Rough figures, taken from calculations and perturbed at random

polar orthorhombic HfO2 in Pca21, Y on Hf's site next to interstitial H / approximate HSE06 / +1/0 level relative to the VBM: 0.45 eV
4H-SiC, 1NN complex of one O atom in an interstitial position with the Sc_Si substitutional defect / approximate HSE06 / ε(0/-1) above the valence band maximum: 1.01 eV
monoclinic ZrO2, substitutional Ba on the Zr sublattice / approximate HSE06 (remark: the host may rearrange around Ba_Zr(+1); a lower state of Ba_Zr(+1) may be missing; the host may rearrange around Ba_Zr(0)) / position of the +1/0 level above the VBM: 0.41 eV
α-Al2O3, substitutional Y on the Al sublattice beside substitutional Ti on the Al sublattice / approximate HSE06 / transition level above valence band (-1/-2): 7.79 eV
zincite (ZnO), nearest-neighbour pair of the V_O defect and S occupying one O site / approximate HSE06 / location of ε(+2/0) above the valence band edge: 1.88 eV